Estimated by a model fitted to DFT

Task: estimate the ML-predicted r2SCAN+rVV10 result for tetragonal MoO2 (101) covered by PtGe (011).
Answer: work of separation 1.46 J/m^2

Task: estimate the ML-predicted r2SCAN+rVV10 result for La2BiO2 (101) covered by TaC (100).
Answer: work of separation 1.18 J/m^2

Task: estimate the ML-predicted r2SCAN+rVV10 result for MgAl2O4 (110) covered by Na2PtO2 (001).
Answer: work of separation 1.32 J/m^2

Q: What does ML-predicted r2SCAN+rVV10 give for Pr2O2Te (101) covered by TaN (10-10) (P-6m2) (remark: this method failed a lab check: work of separation)?
A: The work of separation is 0.89 J/m^2.

Task: estimate the ML-predicted r2SCAN+rVV10 result for P6222 NbSi2(10-10) on Fm-3m Co2MnSi(110).
Answer: work of separation 3.6 J/m^2

Task: estimate the ML-predicted r2SCAN+rVV10 result for CsN3 (101) covered by FeSn (10-10) (remark: this method failed a lab check: work of separation).
Answer: work of separation 0.49 J/m^2

Q: What does ML-predicted r2SCAN+rVV10 give for Sc(0001) on SiO2(0001) (quartz structure) (remark: this method failed a lab check: a work of adhesion's change between two substrates)?
A: The work of separation is 0.39 J/m^2.

Q: What does ML-predicted r2SCAN+rVV10 give for MgBr2 (0001) covered by RbLuSe2 (10-14)?
A: The work of separation is 0.21 J/m^2.

Task: estimate the ML-predicted r2SCAN+rVV10 result for Mg (0001) on a B-terminated MgB2 (10−14) (aluminium diboride type) substrate (remark: this method has passed no lab check, and failed one on pairs that react).
Answer: work of separation 1.58 J/m^2

Task: estimate the ML-predicted r2SCAN+rVV10 result for AlInP2 (100) [zincblende (110)] covered by NiSb2 (110) (remark: this method failed a lab check: work of separation).
Answer: work of separation 1.25 J/m^2

Q: What does ML-predicted r2SCAN+rVV10 give for P42/nmc HfO2(100) on R-3m Sb2Te2Se(0001)?
A: The work of separation is 0.48 J/m^2.

Q: What does ML-predicted r2SCAN+rVV10 give for I4/mcm Ni2B(101) on P-3m1 PtSe2(0001)?
A: The work of separation is 1.66 J/m^2.